Estimates for ideal, clean interfaces

{"compound": "Pm-3m ScPt3(111) on Fm-3m Ag(111)", "method": "ML-r2SCAN+rVV10", "work of separation per unit area [J m-2]": 3.05}
{"compound": "orthorhombic SrSi6N8 (100) with a rhombohedral KErTe2 (10-14) overlayer", "method": "ML-r2SCAN+rVV10", "work of separation per unit area [J m-2]": 1.31}